Surrogate-model predictions

| Crystal | Theory | Remark | Result |
|---|---|---|---|
| Cr5B3(112) with a Mo3B2(100) overlayer | ML-r2SCAN+rVV10 | - | work of interfacial separation 5.6 J/m² |
| ThCu2P2(0001) with a Na2S(111) overlayer | ML-r2SCAN+rVV10 | - | work of interfacial separation 0.5 J/m² |
| F-43m GaP(110) on Fm-3m NaBr(100) | ML-r2SCAN+rVV10 | - | work of interfacial separation 0.2 J/m² |
| CaTe(100) with a t-HfO2(001) overlayer | ML-r2SCAN+rVV10 | - | work of interfacial separation 0.6 J/m² |
| CuCl(110) with a Ni3Sn4(001) overlayer | ML-r2SCAN+rVV10 | this method failed a lab check: work of separation | work of interfacial separation 1 J/m² |
| Ga(010) in contact with B2O3(01−11) | ML-r2SCAN+rVV10 | this method failed a lab check: a work of adhesion's change between two substrates | work of separation (WoS) 0.2 J/m² |
| trigonal SiO2(01-11) with a Na(110) overlayer | ML-r2SCAN+rVV10 | this method failed a lab check: work of separation | work of interfacial separation 2.1 J/m² |
| Rb2P3(111) with a Bi4O7(010) overlayer | ML-r2SCAN+rVV10 | - | work of interfacial separation 0.8 J/m² |